Machine-learning estimates for materials that may not exist (not calculations).

Formula & Symmetry & Case & Functional & Remark & Result \\
\hline
KBi3Sb4Se12 & No. 1 & - & ML-r2SCAN & - & electronic permittivity by r2SCAN 12.6 \\
film of tetragonal Gd2BiO2(001) on monoclinic AlGa3N4(010) [wurtzite (11-20)] & - & - & ML-r2SCAN+rVV10 with HSE06 band edges & this method failed a lab check; 4f levels left out & electron barrier 1.07 eV \\
AlAs3(PO4)6 & No. 146 & - & ML-r2SCAN & - & hole mass 7.9 m_e \\
a-S53Si28As19 & - & - & ML-HSE06 & a learned potential made the glass & predicted gap without tail states 3.07 eV \\
PbEr2Se4 (100) surface & No. 62 & - & ML-r2SCAN+rVV10 & 4f levels left out & ionization potential 5.26 eV \\
Y2LaN3 & C2/m & (131) surface, from the bulk band edges & ML-HSE06 & - & ionization potential 3.48 eV \\
RhIr2Cu & No. 99 & - & ML-r2SCAN & - & predicted band gap 0.00 eV \\
junction between GaAs0.9375P0.0625 and Si0.6875Ge0.3125 grown on Si0.25Ge0.75(001) & - & - & ML-HSE06 + SOC & this method failed a lab check & electron barrier from the first layer into the second -0.44 eV \\
MoNi3 on Si(001) & - & - & ML-r2SCAN & - & interface energy -0.30 J/m² \\
largely disordered Ru3Lu on amorphous Al2O3 with 4.5 O/nm² between them & - & - & ML-r2SCAN & a learned potential made the glass; this method failed a lab check & effective work function 4.27 eV \\
Sr8MgMn6O20 & No. 1 & - & ML-r2SCAN+U and HSE06 & - & static dielectric constant 17.8 \\
Mg3Zr4P4Ru & No. 62 & - & ML-r2SCAN & - & plasma frequency 2.20 eV \\
Al4As3P & No. 215 & As–Al exchange defect, charge: 0 & ML-r2SCAN+rVV10 & - & energy to exchange two nearby atoms 3.33 eV \\
junction between ZnTe and CdS0.4375Se0.5625 grown on ZnSe(001) & - & - & ML-HSE06 + SOC & this method failed a lab check & hole barrier from the first layer into the second 1.21 eV \\
Al2TcO4F2 & Pnma & F vacancy, in the growth that favours it most & ML-r2SCAN with HSE06 band edges & further charges may be stable & formation energy with Fermi level in mid gap 1.30 eV \\
TlIr4O8 & No. 12 & - & ML-HSE06 & - & formation energy -0.70 eV per atom \\